These notes report only estimates from a machine-learned model of what the named methods would give, not calculations or measurements. Some random noise has been added.

The predicted relaxed work of separation for rock salt-type TaN(110) covered first with F impurities at 9.2e14 cm⁻² and then with In(101) (remark: this method has passed no lab check, and failed one on pairs that react), using ML-estimated r2SCAN+rVV10, is 0.42 J/m².
Within ML-estimated HSE06, the binding energy (drop in energy from two distant neutral defects to one neutral pair) for the nearest-neighbour pair of an adsorbed Fe atom and substitutional P on the Se site in monolayer WSe2 comes to 1.6 eV.
Within ML-estimated HSE06, the binding energy of the complex (neutral defects, positive means attraction) for a vacancy of Si next to interstitial Nb in zinc-blende SiGe (F-43m, an ordered alloy) comes to 2.7 eV.
Modelling the complex formed by substitutional In and an interstitial N atom in Si (silicon) with ML-estimated HSE06, one finds that the binding energy (positive if they attract) (between neutral defects) is about 0.4 eV.
The ML-estimated HSE06 functional places the pairing energy (neutral pair from neutral constituents, positive if bound) for a ruthenium–chlorine defect pair (Ru(Si)–Cl(O)) in Si₂N₂O (disilicon dinitride oxide) (Cmc2₁) at about 5.50 eV.
Estimated relaxed adhesion energy (work per area to split the interface, minimized over which surface keeps the impurity) for the Ga(010)/W2C(111) interface with P at 1.14 monolayer coverage (remark: this method has passed no lab check, and failed one on pairs that react) (ML-estimated r2SCAN+rVV10): about 1.53 J/m².
For a Te–As defect pair (Te_Si–As_Si) in silicon, the ML-estimated HSE06 binding energy (positive if they attract) (between neutral defects) is about 0.37 eV.
The ML-estimated HSE06 number for the complex binding energy (neutral pair from neutral constituents, energy released on pairing) of a substitutional W dopant next to a Zr interstitial in α-Ge is about 2.13 eV.
